These calculated values have been blurred a little, so none is exact

approximate HSE06 hybrid DFT gives the fluorine-fluorine pair (F_O–F_O) in baddeleyite (zirconium dioxide) a charge-state transition level (+/2+) referenced to the VBM of 5.09 eV. approximate HSE06 hybrid DFT predicts that the oxygen-vacancy pair (O_C–V_C) in 3C-silicon carbide has a charge-state transition level (+/2+) referenced to the VBM of 1.19 eV. approximate HSE06 hybrid DFT gives Zn on Ga's site next to a vacancy of Ga in zinc-blende GaSb (F-43m) (remark: the host may rearrange around Zn_Ga–v_Ga(0)) a charge-state transition level (2-/0) referenced to the VBM of 0.21 eV. approximate HSE06 hybrid DFT predicts that the titanium-vacancy pair (Ti_Mo–V_S) in 2H-molybdenum disulphide has a charge-state transition level (2-/-) referenced to the VBM of 0.33 eV. approximate HSE06 hybrid DFT predicts that Mg on Al's site in rhombohedral LaAlO3 (R-3c) has a charge-state transition level (-/0) referenced to the VBM of 0.35 eV. approximate HSE06 hybrid DFT predicts that the selenium-selenium pair (Se_Si–Se_Si) in diamond cubic silicon has a charge-state transition level (0/+) referenced to the VBM of 0.82 eV. approximate HSE06 hybrid DFT predicts that the fluorine-magnesium pair (F_O–Mg_Al) in theta-aluminum oxide (C2/m) has a charge-state transition level (2-/0) referenced to the VBM of 6.51 eV. approximate HSE06 hybrid DFT predicts that the hafnium-scandium pair (Hf_Al–Sc_Al) in wurtzite aluminum nitride (P6₃mc) has a charge-state transition level (0/+) referenced to the VBM of 4.2 eV. approximate HSE06 hybrid DFT predicts that the arsenic-fluorine pair (As_Si–Fᵢ) in zinc-blende Si₀.₅Ge₀.₅ (ordered alloy structure) (remark: As_Si–F_i(+2) can rearrange into a lower defect) has a charge-state transition level (0/2+) referenced to the VBM of -0.45 eV. approximate HSE06 hybrid DFT gives the yttrium-vacancy pair (Y_La–V_O) in hexagonal lanthana (P3̄m1) a charge-state transition level (2-/0) referenced to the VBM of 4.95 eV. approximate HSE06 hybrid DFT gives the oxygen-vacancy pair (O_N–V_Ga) in hexagonal gallium(III) nitride a charge-state transition level (-/0) referenced to the VBM of 1.3 eV. approximate HSE06 hybrid DFT gives F on O's site next to N on O's site in HfZrO4 (Pc) (an ordered alloy) a charge-state transition level (2-/-) referenced to the VBM of 5.31 eV. approximate HSE06 hybrid DFT predicts that the boron-vacancy pair (B_Ga–V_Ga) in zinc-blende gallium(III) arsenide (remark: B_Ga–v_Ga can rearrange into a lower defect) has a charge-state transition level (3-/2-) referenced to the VBM of 0.98 eV. approximate HSE06 hybrid DFT predicts that the gallium–vacancy pair (Ga_Ge–V_Ge) in diamond-cubic germanium has a charge-state transition level (2-/-) referenced to the VBM of 0 eV. approximate HSE06 hybrid DFT gives the titanium-vacancy pair (Ti_Hf–V_O) in hafnium orthosilicate (HfSiO₄) (I4₁/amd) (remark: some electrons of Ti_Hf–v_O(-3) may be the host's own) a charge-state transition level (3-/2-) referenced to the VBM of 7.11 eV. approximate HSE06 hybrid DFT predicts that Be on Al's site next to a vacancy of As in zinc-blende AlAs (F-43m) has a charge-state transition level (0/2+) referenced to the VBM of 0.92 eV. approximate HSE06 hybrid DFT gives a tellurium divacancy (V_Te–V_Te) in zinc-blende cadmium telluride (F4̄3m) a charge-state transition level (0/2+) referenced to the VBM of 1.01 eV. approximate HSE06 hybrid DFT gives the boron-vacancy pair (B_Si–V_O) in sinoite (disilicon dinitride oxide) a charge-state transition level (-/0) referenced to the VBM of 3.88 eV. approximate HSE06 hybrid DFT gives Na on Zn's site next to a vacancy of Zn in wurtzite ZnO (P63mc) a charge-state transition level (3-/2-) referenced to the VBM of 1.84 eV. approximate HSE06 hybrid DFT gives the lanthanum-hydrogen pair (La_Hf–Hᵢ) in monoclinic hafnia (P2₁/c) a charge-state transition level (2-/0) referenced to the VBM of 4.11 eV. approximate HSE06 hybrid DFT predicts that the aluminum-oxygen pair (Al_Ga–Oᵢ) in monoclinic gallium(III) oxide has a charge-state transition level (2-/0) referenced to the VBM of 3.22 eV. approximate HSE06 hybrid DFT gives Mg on Ti's site next to interstitial H in anatase TiO2 (I41/amd) (remark: the host may rearrange around Mg_Ti–H_i(+2); the host may rearrange around Mg_Ti–H_i(+1)) a charge-state transition level (+/2+) referenced to the VBM of 1.1 eV. approximate HSE06 hybrid DFT gives the carbon-fluorine pair (C_O–Fᵢ) in alpha-quartz silicon dioxide (remark: C_O–F_i(-3) can rearrange into a lower defect; C_O–F_i(-3) may not be converged; C_O–F_i can rearrange into a lower defect) a charge-state transition level (3-/-) referenced to the VBM of 6.77 eV. approximate HSE06 hybrid DFT gives B on C's site next to interstitial C in C (Fd-3m) a charge-state transition level (2-/-) referenced to the VBM of 4.83 eV.